cubic Pt (platinum) (No. 225), dilute solid solution of strontium; ML-r²SCAN; solution energy referenced to the solute's elemental chemical potential -0.4 eV
tetragonal NbMo2O6 (No. 102), at a temperature of 300 K; ML-r²SCAN+U; κ_lat without phonon-isotope scattering 11 W/(m K)